Estimates, from a fitted model

Here we consider NbCl<sub>0.92</sub>O<sub>0.89</sub>F<sub>0.08</sub>, which has an ML-estimated band-gap energy of 1.35 eV.
Here we consider LaB, which has an ML-estimated Debye temperature θ_D of 272 kelvin.
Here we consider Ga<sub>0.85</sub>In<sub>0.15</sub>As, which has an ML-estimated band-gap energy of 1.11 eV.
Here we consider V<sub>1.88</sub>Fe<sub>0.12</sub>NiO<sub>6</sub>, which has an ML-estimated bulk modulus of 71 GPa.
Here we consider CsGa(SO<sub>3</sub>)<sub>2</sub>, which has an ML-estimated band-gap energy of 5.36 eV.
Here we consider MgGe<sub>2</sub>(BO<sub>4</sub>)<sub>2</sub>, which has an ML-estimated refractive index n of 1.7.
Here we consider Li<sub>2</sub>Fe<sub>2</sub>B<sub>4</sub>SO<sub>13</sub>, which has an ML-estimated band-gap energy of 3.26 eV.
Here we consider Sb<sub>0.92</sub>P<sub>0.08</sub>O<sub>3</sub>, which has an ML-estimated band-gap energy of 2.17 eV.